# Estimates from a network trained on simulations for real and hypothetical materials

We ran ML-r2SCAN+rVV10 with HSE06 band edges on the Nb2Se(100)/chromium(III) chloride (0001) interface (remark: this method failed a lab check) and found that its electron barrier is 0.87 eV.
We ran ML-r2SCAN+rVV10 on Sr2SnSb2 (space group Cmc21) (remark: without LO-TO splitting) and found that its highest zone-center phonon frequency is 168 cm-1.
We ran ML-DFT-r2SCAN on the amorphous hafnium oxide–crystalline Ti3Pt interface, with 7 O/nm² at the interface (remark: a learned potential made the glass) and found that its unrelaxed work of separation is 3.87 J/m².
When Cs2KAl3F12 (space group R-3m) is calculated with ML-DFT-r2SCAN (remark: without LO-TO splitting), the highest zone-center phonon frequency is 704 cm-1.
We ran ML-DFT-r2SCAN on SrB2Se4 (space group P21/c) and found that its mean linear thermal expansion at 300 K is 13.8 ppm/K.
We ran ML-DFT-r2SCAN on the (01-12) face of RbSc2SnTe2 (space group P-3m1) and found that its surface energy is 0.31 J/m2.
When the (0001) surface of Zn3Cu12Ag17Sb (space group P-62m) is calculated with ML-RPBE, the adsorption energy of Cl by RPBE is -0.68 eV.
When a-Si37Te63 (at.%) is calculated with ML-r2SCAN+D3 (remark: a learned potential made the glass), the formation energy is 0.01 eV/atom.
When Sc2Al6N7 (space group Fm-3m) is calculated with ML-DFT-r2SCAN, the bulk modulus is 211 GPa.
We ran ML-DFT-r2SCAN on K2CaF6 (space group P-3m1) (temperature: 300) and found that its mean lattice thermal conductivity with one isotope of each element at 300 K by the Boltzmann equation in r2SCAN is 1.11 W/(m K).
When Cu54Zr46 amorphous alloy (at.%) is calculated with ML-DFT-r2SCAN (remark: a learned potential made the glass), the density is 7.50 g/cm³.
When barium hexafluorosilicate (11-20) on Si3Ge(112) [diamond structure (110)] is calculated with ML-r2SCAN+rVV10 with HSE06 band edges, the valence offset (film less substrate) is -6.22 eV.